ZnMoO4 [P2/c], Zn and Mo on each other's sites, charge: 0 by ML-r2SCAN => antisite pair formation energy (nearby sites) 3.71 eV
crystalline Ti₃WN₄ on top of a-HfO₂, with 4.5 O/nm² at the interface by ML-r2SCAN (remark: a learned potential made the glass) => unrelaxed interfacial separation energy per unit area 4.63 J m⁻²
Fe₇Si [No. 42] by ML-r2SCAN => estimated Eg 0.00 eV
Pm-3m KZnF3(110) on I-42d ZnCN2(110) by ML-r2SCAN+rVV10 with HSE06 band edges => valence band offset of KZnF₃ with respect to ZnCN₂ -2.03 eV
crystalline BeCr on top of a-HfO₂ by ML-r2SCAN (remark: a learned potential made the glass) => unrelaxed interfacial separation energy per unit area 3.02 J m⁻²
Ge₃As₂S₆ [No. 166] by ML-vdW-DF3-opt2 => E_form -0.20 eV per atom
Rb₃Dy(PO₄)₂ [No. 111] by ML-HSE06 => optical permittivity ε_opt 2.60
cubic lanthanum tristannide (111)/rhombohedral zinc metagermanate (0001) interface by ML-r2SCAN+rVV10 with HSE06 band edges (remark: this method failed a lab check) => n-type barrier height 0.56 eV
a-B-Si-Ca-O (cation ratio B:Si:Ca = 47:30:23) by ML-r2SCAN+rVV10 (remark: a learned potential made the glass) => volumetric mass density 2.41 g/cm^3
β-Al₀.₅In₀.₂₅Ga₁.₂₅O₃/β-Ga₁.₂₅Al₀.₇₅O₃, (010) orientation, at the in-plane lattice constant of β-Al₀.₅In₀.₅GaO₃ by an ML model of a dielectric-dependent hybrid with spin–orbit coupling (remark: this method failed a lab check) => valence band offset of β-Al₀.₅In₀.₂₅Ga₁.₂₅O₃ with respect to β-Al₀.₇₅Ga₁.₂₅O₃ 0.06 eV
InGaP₂ (001) contacted by gadolinium diboride by ML-r2SCAN => interfacial energy -0.37 J m⁻²
Ti₆C₄P(001) surface [No. 63] by ML-PBEsol => work function φ 3.74 eV
β-Ga₂O₃ (001) contacted by niobium-tin by ML-r2SCAN => interfacial energy -0.11 J m⁻²
CuMn2(P2O7)2 [P1] by ML-r2SCAN+U => hole mass 6.2 m_0
Fe₂Ni₄Ga₃Al [No. 115] by ML-r2SCAN => estimated Eg 0.00 eV
crystalline Ta3ScN4 on amorphous HfO2 by ML-r2SCAN (remark: a learned potential made the glass) => unrelaxed interfacial separation energy per unit area 1.61 J m⁻²